# ML estimates for possibly hypothetical materials (not first-principles results)

Calculations on YGa/In₂AsP (001) with ML-r²SCAN with HSE06 band edges (remark: this method failed a lab check) yield an n-SBH of -0.28 eV.

With ML-r²SCAN with HSE06 band edges, we obtain for Ni₂In/CdS (0001) (remark: this method failed a lab check) an n-SBH of 0.17 eV.